Estimates from a network trained on simulations for possibly hypothetical materials (not first-principles results):

With ML-HSE, we obtain for KSnNbO5 (#38) a predicted smallest direct band-gap energy Eg,dir of 4.4 eV. With ML-r²SCAN, we obtain for ZnInTiN3 (#186) a predicted smallest direct band-gap energy Eg,dir of 1.7 eV. Calculations on Na4CaCr3O12 (#122) with ML-GW (G₀W₀@r2SCAN) yield a predicted smallest direct band-gap energy Eg,dir of 5.4 eV. Calculations on Ga4Se3Sb (#186) with ML-r2SCAN+rVV10 yield a predicted smallest direct band-gap energy Eg,dir of 0.6 eV. With ML-HSE, we obtain for FrK2PtO4 (#119) a predicted smallest direct band-gap energy Eg,dir of 2.2 eV. Calculations on TlZnBrF2 (P21/m) with ML-r2SCAN+rVV10 yield a predicted smallest direct band-gap energy Eg,dir of 3.9 eV. Calculations on SNGS (#15) with ML-GW (G₀W₀@r2SCAN) yield a predicted smallest direct band-gap energy Eg,dir of 6.3 eV. With ML-r²SCAN, we obtain for LaRbF4 (#174) a predicted smallest direct band-gap energy Eg,dir of 7.5 eV.